# Neural-network predictions for materials that may not exist (not calculations)

Crystal & Symmetry & System & Method & Remark & Transition level below conduction band (+1/0) [eV] \\
\hline
Cd3MgTe4 & Amm2, orthorhombic & copper substitutional on magnesium & ML-DFT-HSE06 & further charges may be stable & 1.94 \\
Ga4GeO8 & C2/m, monoclinic & fluorine substitutional on oxygen & ML-r²SCAN with HSE06 band edges & further charges may be stable & 0.08 \\
MgSr3O4 & Cmmm, orthorhombic & scandium substitutional on magnesium & ML-r²SCAN with HSE06 band edges & further charges may be stable & 0.28 \\
γ-orthorhombic B & - & substitutional iodine atom & ML-r²SCAN with HSE06 band edges & further charges may be stable & 0.66 \\
Ba2YGaTe5 & Cmc21 & F on Te's site & ML-DFT-HSE06 & further charges may be stable & 0.01 \\
Zn6Mg2Li4K3CsAs8 & P-1, triclinic & arsenic-on-zinc antisite & ML-r²SCAN+rVV10 with HSE06 band edges & further charges may be stable & 0.93 \\
NbGaO4 & C2/m, monoclinic & oxygen interstitial & ML-DFT-HSE06 & further charges may be stable & 3.32 \\
Ba2GeAs2 & P21/c, monoclinic & hydrogen interstitial & ML-DFT-HSE06 & further charges may be stable & 0.53 \\
Al8SbAs7 & F-43m, cubic & vanadium substitutional on aluminum & ML-r²SCAN with HSE06 band edges & further charges may be stable & 1.57 \\
LaAs2 & Cc, monoclinic & tellurium substitutional on arsenic & ML-DFT-HSE06 & further charges may be stable & 0.00 \\
TaBaO2N & Pmc21, orthorhombic & vacant oxygen site & ML-DD-RSH-CAM & further charges may be stable & 0.17 \\
YRbO2 & R-3m, rhombohedral & arsenic substitutional on oxygen & ML-DFT-HSE06 & further charges may be stable & 2.97 \\